formula & symmetry & theory & dip reflectance [%] \\
\hline
PdAuF$_6$ & Fm$\bar{3}$m, cubic & ML-DFT (r2SCAN) & 12.7 \\
AsLuAgO$_4$ & I4mm, tetragonal & ML-r2SCAN+U & 6.3 \\
Hf$_3$Cu$_2$Ga$_4$ & Pmc2$_1$, orthorhombic & ML-DFT (r2SCAN) & 43.5 \\
MgBiO$_3$ & Imma, orthorhombic & ML-DFT (r2SCAN) & 10.8 \\
Ti2NbZn & I4/mmm & ML-DFT (r2SCAN) & 52.6 \\
Y$_6$NS$_5$ & C2/m, monoclinic & ML-DFT (r2SCAN) & 9.3 \\
Ba10BeZn8Au & Pm & ML-DFT (r2SCAN) & 43.7 \\
Hf$_4$Rh$_{12}$Sn & Im$\bar{3}$m, cubic & ML-DFT (r2SCAN) & 48.7 \\
La6GaAs2Se3 & C2/m & ML-DFT (r2SCAN) & 22.2 \\
ordered Ba$_{0.5}$Ca$_{0.5}$Au$_2$ & F$\bar{4}$3m, cubic & ML-DFT (r2SCAN) & 31.1 \\
YZrMg & P4/nmm, tetragonal & ML-DFT (r2SCAN) & 53.5 \\
La$_2$RhFe$_7$ & P$\bar{4}$m2, tetragonal & ML-DFT (r2SCAN) & 51.5 \\
IrCuBi & P42/mmc & ML-DFT (r2SCAN) & 46.6 \\
LaRu$_3$B$_2$ & P6/mmm, hexagonal & ML-DFT (r2SCAN) & 42.4 \\
Hf$_2$Co$_3$Ni$_3$ & Pmmm, orthorhombic & ML-DFT (r2SCAN) & 56.4 \\
NNi$_2$Si$_2$ & I4/mmm, tetragonal & ML-DFT (r2SCAN) & 35.3 \\